# Estimates from a network trained on simulations for possibly hypothetical materials (not calculations)

Calculations on K3TbF6 in P21/c, monoclinic with ML-hybrid DFT (HSE06) (remark: 4f levels left out) yield an estimated bandgap energy of 8.78 eV.
With ML-r2SCAN+rVV10, we obtain for SnGeTeS in Pbca, orthorhombic an isotope-pure κph at T = 300 K, averaged over directions (BTE, r2SCAN) of 1.39 W/m-K.
Calculations on the potassium chloride (110) (rock salt type)/gallium(010) interface with ML-r2SCAN+rVV10 with HSE06 band edges yield a φBn of 2.83 eV.
Calculations on amorphous SiO2/HfO2 with an oxide layer of 75% Ba and 25% Ac with ML-DFT (r2SCAN) (remark: a learned potential made the glass; this method failed a lab check; the HfO2 is largely crystalline) yield a ΔVth of -1.189 V.
Calculations on Si/Si0.96875Ge0.03125 on In0.375Al0.625As(001) with ML-HSE06 + spin-orbit coupling (remark: this method failed a lab check) yield a band offset CBM(Si0.96875Ge0.03125) − CBM(Si) of 0.03 eV.
With ML-DFT (r2SCAN), we obtain for Y2SiAsS5 in R3m, rhombohedral an estimated bandgap energy of 0.00 eV.
With ML-DFT (r2SCAN), we obtain for a Pd2Ge/gallium arsenide (001) Schottky contact a specific interfacial energy of 0.95 J/m2.
With ML-DFT (r2SCAN), we obtain for CoPd5Cu4 in P4/mmm, tetragonal a ħω_p of 5.55 eV.
Calculations on Hf vacancy in SrHfO3 in Pnma (in the growth that favours it most) with ML-r2SCAN with HSE06 band edges (remark: further charges may be stable) yield a formation energy with the Fermi level at midgap of 2.03 eV.
Calculations on C6H10Cl2B2O in P-1, triclinic with ML-hybrid DFT (HSE06) yield an estimated bandgap energy of 5.58 eV.
With ML-DFT (r2SCAN), we obtain for a (10-14)-oriented Sr2Zr7 surface in R-3m, rhombohedral a surface energy γ of 1.03 J/m2.
Calculations on Sr2Au2O5 in Pnma, orthorhombic with ML-DFT (r2SCAN) yield a static dielectric constant κ of 9.5.
Calculations on P21/m V2O5(001) on R-3 Ba2BiSbO6(11-20) with ML-r2SCAN+rVV10 (remark: this method failed a lab check) yield an interface separation energy of 0.48 J/m2.
Calculations on a-As-Te-Ge-Se (24 at.% Te, 23 at.% Ge and 22 at.% Se, balance As) with ML-r2SCAN+rVV10 (remark: a learned potential made the glass) yield a ΔEf of 0.01 eV atom⁻¹.
Calculations on Fr2NpCl6 in Fm-3m, cubic with ML-r2SCAN+U yield an estimated bandgap energy of 2.47 eV.
With ML-hybrid DFT (HSE06), we obtain for GdYO3 in P-1, triclinic an ion-clamped dielectric constant of 3.72.
Calculations on a (001)-oriented Ca3GaAs3 surface in Pnma, orthorhombic (from the bulk band edges) with ML-r2SCAN+rVV10 yield a VBM depth below vacuum of 2.75 eV.
Calculations on a-ZTO (Zn:Sn = 72:28) with ML-r2SCAN+rVV10 (remark: a learned potential made the glass) yield a ΔEf of -1.63 eV atom⁻¹.
With ML-r2SCAN, quasi-harmonic to first order, we obtain for AlFeCoC in Cmmm, orthorhombic an αV/3 at 300 K (r2SCAN) of 8.6 ppm/°C.
With ML-DFT (r2SCAN), we obtain for LiAlSe2 in I-42d, tetragonal a shear modulus of 19.9 GPa.
With ML-r2SCAN+rVV10, from the Fermi surface, we obtain for Y12Sc3Ag2Sb13 in I4/mmm, tetragonal an average plasma frequency ωp of 2.52 eV.
With ML-DFT (r2SCAN), we obtain for an Ir2Si/InGaP2(001) Schottky contact a specific interfacial energy of 0.73 J/m2.
With an ML model of the study of adsorption in HSE06 (starting from r2SCAN's structures), we obtain for a (101)-oriented CaLaAu4 surface in Imm2, orthorhombic an Ead of N using HSE06 of 0.28 eV.
With ML-r2SCAN+rVV10, we obtain for ZnWS4 in Ibam, orthorhombic a ΔHf of -0.50 eV atom⁻¹.